compound, space group, theory, plasma frequency [eV]
SnCo4Fe2In, "Cmmm, No. 65", ML-r²SCAN, 5.17